Surrogate-model predictions

At the ML-predicted HSE06 level, Si replacing a S atom paired with a S vacancy in bulk 2H-MoS2 shows a fixed-charge binding energy (q = -2) of 0.58 eV.
According to surrogate r2SCAN, Si in interstitial configuration [-2] in AlAs (F-43m) (zinc-blende) has an activation energy for migration of 0.94 eV.
According to ML-predicted HSE06, Ba on Al's site next to Re on La's site in rhombohedral LaAlO3 (R-3c) has a reaction energy gain for Ba_Al(0) + Re_La(+4) → Ba_Al–Re_La(+4) of 0.5 eV.
At the estimated HSE06 level, Sc on Si's site next to Sc on Si's site in α-quartz SiO2 (remark: shallow levels aren't counted) shows a thermodynamic charge transition level (0/-1) from the valence band of 1.69 eV.
At the estimated HSE06 level, the Ga_Si-Mg_Ge pair in zinc-blende SiGe (F-43m) (an ordered alloy) shows a Fermi-level-dependent binding energy at mid-gap of -0.17 eV.
At the surrogate HSE06 level, the Be_Al-C_i complex in α-Al2O3 (remark: shallow levels aren't counted) shows a distance of the 0/-1 level below the conduction band of 3.44 eV.
At the estimated HSE06 level, the Lu_B-Ta_B pair in cubic BAs (F-43m) shows a binding energy (positive if they attract) (Lu_B(0) + Ta_B(0) → Lu_B–Ta_B(0)) of 0.21 eV.
According to ML-predicted HSE06, O on Si's site next to Sn on Si's site in 4H-SiC has an association energy for O_Si(+1) + Sn_Si(0) → O_Si–Sn_Si(+1) of 0.4 eV.